Machine-learning estimates, not calculations

PtSi(101) on SrSn(010) / ML-r²SCAN+rVV10 / interfacial work of separation 1.6 J/m²
hexagonal CdSe(112̄0) on ferroelectric orthorhombic ZrO₂(110) / ML-r²SCAN+rVV10 / interfacial work of separation 0.72 J/m²